At the ML-DFT-r2SCAN level, a neutral N-site vacancy in Y₄In₂N (I4/mmm) (N-rich) shows an E_f of 3.99 eV.
At the ML-r2SCAN with HSE06 band edges level, the LaSn₃–diamond (110) interface (remark: this method failed a lab check) shows an E_c − E_F at the interface of 4.09 eV.
According to ML-RPBE, the PuHf₃Nb₆Cr₂N₄(102) surface (P4/nmm) has a Cl adsorption energy (RPBE) of -2.48 eV.
According to ML-DFT-r2SCAN, Ca15O14 (P4/mmm) has a shear modulus μ of 78 GPa.
According to ML-DFT-r2SCAN, Ti2Ni2Rh (P-1) has a plasma frequency of 2.82 eV.
According to ML-r2SCAN+rVV10, C₈H₂₀Y₂O₉ (C2/c) has an effective mass of electrons of 3.8 m0.
At the ML-DFT-r2SCAN level, the Au(H) alloy at 600 K shows a free energy of solute segregation to grain boundaries of -0.13 eV.
At the ML model of a dielectric-dependent hybrid+SOC level, the interface of SrSnO₃ with LaGaO₃, coherently strained to (001)-oriented LSAT (remark: this method failed a lab check) shows a conduction-band offset (LaGaO₃ minus SrSnO₃) of 1.59 eV.
At the ML-DFT-HSE06 level, Al on La's site in CaLa2Al2O7 (I4/mmm) (remark: further charges may be stable) shows a (+/0) thermodynamic transition level above the valence band edge of 0.71 eV.
According to ML-DFT-r2SCAN, crystalline WMo on amorphous HfSiO4 (remark: a learned potential made the glass; this method failed a lab check) has an EWF of 4.30 eV.
According to ML-DFT-r2SCAN, Co₈₃Zr₇Na₆Y₄ amorphous alloy (at.%) (remark: a learned potential made the glass; the modulus is about 15% above a fully relaxed glass's) has an E-modulus of 112 GPa.
According to ML-GW (G₀W₀@r2SCAN), LaNb2O5F3 (I41/a) has an estimated energy band gap of 6.25 eV.
According to ML-DFT-HSE06, Ba₃Pb₂Cl₁₀ (R-3m) has an estimated energy band gap of 4.89 eV.
According to ML-DFT-r2SCAN, a dilute Ru solute in Ga (Fm-3m) has a solution energy relative to the elemental solute of -0.64 eV.
According to ML-DFT-r2SCAN, the V₂AlC–diamond (110) interface has a γ_int of 2.45 J/m^2.
At the ML model of a dielectric-dependent hybrid+SOC level, the interface of SrZrO₃ with BiAl₀.₅Y₀.₅O₃, coherently strained to (001)-oriented GdScO₃ (remark: this method failed a lab check) shows a conduction-band offset (BiAl₀.₅Y₀.₅O₃ minus SrZrO₃) of -1.34 eV.
At the ML-r2SCAN+rVV10 level, Sr₃Al₂S₆ (C2/c) shows a K_0 of 43.1 GPa.
At the ML model of a learned potential level, amorphous Al48La33Si19 oxide shows a density of 4.12 g/cm³.
According to ML-DFT-HSE06, Cr on Zn's site in ZnBeSi2N4 (I-4) (remark: further charges may be stable) has a (0/-) thermodynamic transition level above the valence band edge of 4.21 eV.
At the ML-DFT-r2SCAN level, crystalline Ni3Pt on amorphous HfO2 (remark: a learned potential made the glass; this method failed a lab check) shows an EWF of 4.77 eV.
At the ML-r2SCAN, from the Fermi surface level, Ni₃Cu (Cmmm) shows a ⟨ω_p⟩ of 6.49 eV.
At the ML-DFT-r2SCAN level, an amorphous SiO₂/HfO₂ gate stack with 50% La–50% Ra oxide dipole layer (remark: a learned potential made the glass; this method failed a lab check; the HfO2 is largely crystalline) shows a V_th shift of -0.917 V.
At the ML-DFT-r2SCAN level, Ca2Bi2(AsO4)3Cl (Cm) shows a K_0 of 62 GPa.
According to ML-DFT-r2SCAN, a-SrO–Al₂O₃–Y₂O₃ (73.4 mol% SrO, 24.1 mol% Al₂O₃, 2.5 mol% Y₂O₃) (remark: a learned potential made the glass) has an energy of formation per atom of -3.13 eV atom⁻¹.
According to ML-r2SCAN+rVV10, ordered Ga₀.₇₅Al₀.₂₅Te₀.₂₅Se₀.₇₅ (P1) has a shear modulus μ of 19.2 GPa.
According to ML-DFT-r2SCAN, a-Al₂O₃–TiO₂–Sc₂O₃–ZrO₂ (27.7 mol% Al₂O₃, 39.7 mol% TiO₂, 14.2 mol% Sc₂O₃, 18.4 mol% ZrO₂) (remark: a learned potential made the glass) has an ε_s of 17.7.
According to ML-DFT-r2SCAN, the NaTa₃O₈(100) surface (P2₁/m) has a VBM depth below vacuum of 6.77 eV.
At the ML-r2SCAN+rVV10 level, YScO₃ (100) deposited on W₅Si₃ (101) (remark: this method failed a lab check) shows a work per unit area to separate the interface into two free surfaces of 2.20 J/m^2.
At the ML-r2SCAN+rVV10 level, a single tantalum impurity atom in elemental magnesium (R-3m) shows a solution energy relative to the elemental solute of 1.67 eV.
At the ML-DFT-r2SCAN level, the Tm₂Cd₂Cu₂Sb₂O₁₃(001) surface (P-1) (remark: 4f levels left out) shows a VBM depth below vacuum of 6.52 eV.
According to ML-DFT-r2SCAN, the La₃Hf₂Sb₃(0001) surface (P6₃/mcm) has a surface energy σ of 1.01 J/m^2.
At the ML-r2SCAN+D3 level, amorphous Sb23Ge16Se61 (remark: a learned potential made the glass) shows an energy of formation per atom of -0.18 eV atom⁻¹.